ML-DFT (r2SCAN) gives La4MgSi3O13 (space group #173) a gap slope with pressure of 34 meV/GPa.

ML-DFT (r2SCAN) gives CuCd2InSe4 (space group I-42m) a gap slope with pressure of 49 meV/GPa.